# Properties predicted by machine learning (not simulated directly)

β-Ag2MoO4 was studied in ML-DFT-r2SCAN (remark: without LO-TO splitting), where its highest phonon wavenumber at q = 0 (without LO–TO splitting) equals 860 cm⁻¹.
triclinic Au6 P2 Se11 Y2 (P-1, triclinic) was studied in ML-DFT-r2SCAN (remark: without LO-TO splitting), where its highest phonon wavenumber at q = 0 (without LO–TO splitting) equals 440 cm⁻¹.
Within ML-r2SCAN+rVV10, Tl2MnSnSe4 (Imm2) (remark: without LO-TO splitting) is found to have a highest phonon wavenumber at q = 0 (without LO–TO splitting) of 248 cm⁻¹.
orthorhombic K1 Li1 S3 Th1 (Cmcm, orthorhombic) was studied in ML-r2SCAN+rVV10 (remark: without LO-TO splitting), where its highest phonon wavenumber at q = 0 (without LO–TO splitting) equals 421 cm⁻¹.
Cu2HgSiTe2S2 (C2) was studied in ML-DFT-r2SCAN (remark: without LO-TO splitting), where its highest phonon wavenumber at q = 0 (without LO–TO splitting) equals 459 cm⁻¹.
Within ML-r2SCANh, monoclinic O12 Re3 Y1 (P2_1/c, monoclinic) (remark: without LO-TO splitting) is found to have a highest phonon wavenumber at q = 0 (without LO–TO splitting) of 1072 cm⁻¹.
Within ML-DFT-r2SCAN, orthorhombic Li1 O1 Si1 V1 (Pca2_1, orthorhombic) (remark: without LO-TO splitting) is found to have a highest phonon wavenumber at q = 0 (without LO–TO splitting) of 629 cm⁻¹.
Within ML-DFT-r2SCAN, Y2RuH6 (P42/mnm) (remark: without LO-TO splitting) is found to have a highest phonon wavenumber at q = 0 (without LO–TO splitting) of 1747 cm⁻¹.
orthorhombic In1 Na1 P2 S6 (Fdd2, orthorhombic) was studied in ML-r2SCAN+rVV10 (remark: without LO-TO splitting), where its highest phonon wavenumber at q = 0 (without LO–TO splitting) equals 605 cm⁻¹.
trigonal F2 O3 Pb1 Sr2 (P31m, trigonal) was studied in ML-DFT-r2SCAN (remark: without LO-TO splitting), where its highest phonon wavenumber at q = 0 (without LO–TO splitting) equals 564 cm⁻¹.
Ta3Br8 (P-3m1) was studied in ML-r2SCAN+rVV10 (remark: without LO-TO splitting), where its highest phonon wavenumber at q = 0 (without LO–TO splitting) equals 281 cm⁻¹.
cubic Be3 Mg1 Se4 (P-43m, cubic) was studied in ML-DFT-r2SCAN (remark: without LO-TO splitting), where its highest phonon wavenumber at q = 0 (without LO–TO splitting) equals 517 cm⁻¹.
Within ML-DFT-r2SCAN, orthorhombic Cr3 N4 V3 (Pnma, orthorhombic) (remark: without LO-TO splitting) is found to have a highest phonon wavenumber at q = 0 (without LO–TO splitting) of 671 cm⁻¹.
rhombohedral Al2 Mg3 Se6 (R3, rhombohedral) was studied in ML-DFT-r2SCAN (remark: without LO-TO splitting), where its highest phonon wavenumber at q = 0 (without LO–TO splitting) equals 397 cm⁻¹.
Within ML-DFT-r2SCAN, LiSb2O5 (Cmcm) (remark: without LO-TO splitting) is found to have a highest phonon wavenumber at q = 0 (without LO–TO splitting) of 726 cm⁻¹.
Within ML-r2SCAN+rVV10, orthorhombic As4 Ca3 In2 Li2 (Amm2, orthorhombic) (remark: without LO-TO splitting) is found to have a highest phonon wavenumber at q = 0 (without LO–TO splitting) of 355 cm⁻¹.
Within ML-DFT-HSE06, YTa2NbO6 (Ama2) (remark: without LO-TO splitting) is found to have a highest phonon wavenumber at q = 0 (without LO–TO splitting) of 730 cm⁻¹.
rhombohedral Ca1 La1 N1 O1 (R3m, rhombohedral) was studied in ML-DFT-r2SCAN (remark: without LO-TO splitting), where its highest phonon wavenumber at q = 0 (without LO–TO splitting) equals 473 cm⁻¹.
Within ML-DFT-r2SCAN, K2ZnMo2O8 (P-3m1) (remark: without LO-TO splitting) is found to have a highest phonon wavenumber at q = 0 (without LO–TO splitting) of 967 cm⁻¹.
Within ML-HSEsol, monoclinic ordered Mg0.5Hg0.5Te0.25S0.75 (C2, monoclinic) (remark: without LO-TO splitting) is found to have a highest phonon wavenumber at q = 0 (without LO–TO splitting) of 343 cm⁻¹.
Within ML-DFT-r2SCAN, triclinic Mg2 O7 Ta2 (P-1, triclinic) (remark: without LO-TO splitting) is found to have a highest phonon wavenumber at q = 0 (without LO–TO splitting) of 905 cm⁻¹.
orthorhombic N3 Ti4 (Cmmm, orthorhombic) was studied in ML-DFT-r2SCAN (remark: without LO-TO splitting), where its highest phonon wavenumber at q = 0 (without LO–TO splitting) equals 639 cm⁻¹.
rhombohedral Bi3 O5 S1 Sc1 (R3c, rhombohedral) was studied in ML-DFT-r2SCAN (remark: without LO-TO splitting), where its highest phonon wavenumber at q = 0 (without LO–TO splitting) equals 598 cm⁻¹.
cubic Ba2 Fe1 H6 (Fm-3m, cubic) was studied in ML-r2SCAN+U (remark: without LO-TO splitting), where its highest phonon wavenumber at q = 0 (without LO–TO splitting) equals 1591 cm⁻¹.
tetragonal Al1 F4 H1 K2 (P4/mmm, tetragonal) was studied in ML-DFT-r2SCAN (remark: without LO-TO splitting), where its highest phonon wavenumber at q = 0 (without LO–TO splitting) equals 1241 cm⁻¹.
Within ML-r2SCAN+U, orthorhombic Bi1 Co2 La2 O7 (Pnma, orthorhombic) (remark: without LO-TO splitting) is found to have a highest phonon wavenumber at q = 0 (without LO–TO splitting) of 610 cm⁻¹.
monoclinic Cl4 Cu1 Na2 (P2_1/c, monoclinic) was studied in ML-DFT-r2SCAN (remark: without LO-TO splitting), where its highest phonon wavenumber at q = 0 (without LO–TO splitting) equals 314 cm⁻¹.
trigonal Rb2GeF6 was studied in ML-DFT-r2SCAN (remark: without LO-TO splitting), where its highest phonon wavenumber at q = 0 (without LO–TO splitting) equals 603 cm⁻¹.
Within ML-r2SCAN+rVV10, triclinic B6 Co1 Ga5 O18 (P-1, triclinic) (remark: without LO-TO splitting) is found to have a highest phonon wavenumber at q = 0 (without LO–TO splitting) of 1388 cm⁻¹.
monoclinic Hg4 O16 Sn3 Tl2 Zn3 (P2, monoclinic) was studied in ML-DFT-r2SCAN (remark: without LO-TO splitting), where its highest phonon wavenumber at q = 0 (without LO–TO splitting) equals 629 cm⁻¹.
Within ML-r2SCAN+rVV10, CsRa2GeSN3 (C2/m) (remark: without LO-TO splitting) is found to have a highest phonon wavenumber at q = 0 (without LO–TO splitting) of 1284 cm⁻¹.
Within ML-r2SCAN+rVV10, CsNdSe2 (C2/c) (remark: without LO-TO splitting) is found to have a highest phonon wavenumber at q = 0 (without LO–TO splitting) of 170 cm⁻¹.